- Sc0.67Sr0.33O1.335 glass: an ML model of a learned potential dens. 4.01 g cm⁻³
- K0.5Na0.5Ta0.25Nb0.75O3/Ba0.5Sr0.5Sn0.25Ti0.75O3 on LaScO3(001): an ML model of a dielectric-dependent hybrid with spin–orbit coupling (remark: this method failed a lab check) band offset CBM(Ba0.5Sr0.5Sn0.25Ti0.75O3) − CBM(K0.5Na0.5Ta0.25Nb0.75O3) 0.43 eV
- Ga4In5Sr2 (Fmmm, orthorhombic): ML-DFT-r2SCAN plasma frequency ωp 4.70 eV
- RaTiOF4 (Pbcm), (110) surface, from the bulk band edges: ML-DFT-r2SCAN IP 7.24 eV
- (101)-oriented AlTiCr surface (I4mm, tetragonal): ML-DFT-r2SCAN WF 3.89 eV
- MgFr6Te4 (P6_3mc, hexagonal): ML-r²SCAN+rVV10 estimated energy band gap 1.75 eV
- ordered Sr1.5Ca1.5SnO4 (C2/m, monoclinic), substitutional Al impurity at the Sn site: ML-DFT-HSE06 (remark: further charges may be stable) (+1/0) CTL above the VBM 1.82 eV
- Zn3In2Ga4Te3Se8 (P-1): ML-DFT-r2SCAN shear modulus 17.2 GPa